Compound & Space group & Method & Modulus of rigidity (G) [GPa] \\
\hline
CoNi3Zn & P2/m & ML-DFT (r2SCAN) & 84 \\
Sc$_4$Ag$_5$Te$_{10}$As & R-3m, No. 166 & ML-DFT (r2SCAN) & 15.0 \\
HoZn$_2$Te$_3$ & P-3m1, No. 164 & ML-r2SCAN+rVV10 & 18.0 \\
FePtTeO6 & P-43m & ML-r2SCAN+U & 78 \\
Ra$_2$PtMnO$_6$ & C2/m, No. 12 & ML-DFT (r2SCAN) & 33.1 \\
CoNiSi & Pnma, No. 62 & ML-DFT (r2SCAN) & 88 \\
AcPtSn & P-62m, No. 189 & ML-DFT (r2SCAN) & 41.8 \\
Hf$_4$CaZr$_3$ & P4/mmm, No. 123 & ML-DFT (r2SCAN) & 39.2 \\
TaAlTe2Se2 & P-3m1 & ML-r2SCAN+D3 & 14.1 \\
La$_2$PdSi & P2$_1$/m, No. 11 & ML-DFT (r2SCAN) & 21.8 \\
BaNi$_2$Cu$_3$ & Cmcm, No. 63 & ML-DFT (r2SCAN) & 34.4 \\
Zn$_2$Sn$_3$Ge$_3$C$_4$N$_4$ & I-4, No. 82 & ML-DFT (r2SCAN) & 98 \\